Estimated by a model fitted to DFT

We ran ML-r²SCAN+rVV10 on a cubic LaRh2(111)/trigonal Co2AlSi2(11-20) stack and found that its interfacial work of separation is 2.75 J m⁻².
When a fcc Au(111)/rhombohedral LaAlO3(0001) stack is calculated with ML-r²SCAN+rVV10 (remark: this method failed a lab check: work of separation), the interfacial work of separation is 0.71 J m⁻².
We ran ML-r²SCAN+rVV10 on Fm-3m HoS(100) on Fd-3m HfMo2(100) and found that its interfacial work of separation is 2.54 J m⁻².
When a rhombohedral CaUO4(01-12)/tetragonal K2MgH4(001) stack is calculated with ML-r²SCAN+rVV10, the interfacial work of separation is 0.44 J m⁻².
When a hexagonal GaS(0001)/antifluorite K2S(111) stack is calculated with ML-r²SCAN+rVV10, the interfacial work of separation is 0.21 J m⁻².
We ran ML-r²SCAN+rVV10 on a β′-NbRu(101)/rhombohedral RbIO3(11-20) stack (remark: this method failed a lab check: work of separation) and found that its interfacial work of separation is 3.47 J m⁻².
When a tetragonal SnO2(100)/α-BiNbO4(110) stack is calculated with ML-r²SCAN+rVV10, the interfacial work of separation is 1.58 J m⁻².
We ran ML-r²SCAN+rVV10 on a fcc Pd(110)/tetragonal PdHg(101) stack and found that its interfacial work of separation is 2.68 J m⁻².
When YB2(10−11) with a Sn(100) overlayer is calculated with ML-r²SCAN+rVV10 (remark: this method has passed no lab check, and failed one on pairs that react), the interfacial work of separation is 1.93 J m⁻².
We ran ML-r²SCAN+rVV10 on a tetragonal Ta3B2(100)/CrB-type TaB(111) stack and found that its interfacial work of separation is 5.05 J m⁻².
When a hexagonal ZrB2(10-11)/orthorhombic CaCl2(110) stack is calculated with ML-r²SCAN+rVV10 (remark: this method failed a lab check: work of separation), the interfacial work of separation is 0.76 J m⁻².
We ran ML-r²SCAN+rVV10 on CoSi(110) with a Ti(0001) overlayer (remark: this method has passed no lab check, and failed one on pairs that react) and found that its interfacial work of separation is 4.25 J m⁻².
When an orthorhombic TiSi(110)/CsCl-type HoHg(110) stack is calculated with ML-r²SCAN+rVV10, the interfacial work of separation is 2.5 J m⁻².
When Pnma Ir3Si4(100) on Fm-3m YP(100) is calculated with ML-r²SCAN+rVV10, the interfacial work of separation is 1.49 J m⁻².
When a hexagonal YGa2(0001)/tetragonal SrCu2O2(100) stack is calculated with ML-r²SCAN+rVV10 (remark: this method failed a lab check: work of separation), the interfacial work of separation is 2.11 J m⁻².
When an α-Th(111)/monoclinic Nb6C5(110) stack is calculated with ML-r²SCAN+rVV10, the interfacial work of separation is 3.29 J m⁻².